crystal; symmetry; functional; estimated gap slope with log volume [eV]
TiRaO3; R-3; ML-r2SCAN+U; -1.11
Al2Ba2O5; Imma; ML-DFT (r2SCAN); -2.53
alpha-Gd2Mo3O12; -; ML-DFT (r2SCAN); -0.44
N12P6SY4; P-1; ML-DFT (r2SCAN); -2.06
PbS2; C2/m; ML-r2SCAN+rVV10; 1.05
CaCdHgS3; P21/c; ML-DFT (r2SCAN); -0.81
Ca4O9Sb2; P-3c1; ML-r2SCAN+U; -6.17
FeO24P6Sc3V2; R3; ML-r2SCAN+U; 0.36
C6Cs2KN9; P63/m; ML-DFT (r2SCAN); -1.83
CsKTl2Br2Cl2; P2/m; ML-r2SCAN+rVV10; 1.03
O6Sr3Te; R3; ML-DFT (r2SCAN); -6.80